Estimates, from a fitted model

compound | ML-estimated ionisation energy [electron volts]
silver hydride (AgH) | 5.36
Na₄GeSe₄ [Cmcm, No. 63] | 5.16
Cs2Hg2S3 | 5.19
ZrS₁.₆₈Se₀.₃₂ | 6.80
AgMoMg₂F₆ | 5.94
CuBaSeCl [P4/nmm, No. 129] | 4.95
PbBrCl | 7.65
Cr2I3 | 5.64
MgZr₂Na₂F₁₄ | 10.34
Cs₂AgCe₀.₆Sb₀.₄Br₆ | 5.55
germanium(II) oxide (GeO) | 5.73
AgNaRb₂F₆ | 7.45
Zn₀.₂Cd₂.₈P₂ | 5.03
HfS₁.₄Se₀.₆ | 6.66
Ag₄BaN₂ | 3.87
GaY₂N₃ | 4.63
Pr₀.₁Bi₀.₉I₃ | 6.47
NaK₃Sb₂I₉Cl | 6.05
ZnBaSF | 4.88
AgHoTe₂ | 5.64
Si₀.₉₅Sb₀.₀₅ | 4.99
Li₂RbSb [Fm-3m, No. 225] | 3.01
AgCsC₂P₂ | 5.02
K2Ti0.15Pd0.85O2 | 2.91